Machine-learning estimates, not calculations

film of tetragonal CuAu (101) on orthorhombic RuB2 (001) by estimated r2SCAN+rVV10 -> work of separation W_sep 3.1 J m-2
film of hexagonal NbB2 (10-11) on cubic Mg2Si (110) by estimated r2SCAN+rVV10 (remark: this method failed a lab check: work of separation) -> work of separation W_sep 2.3 J m-2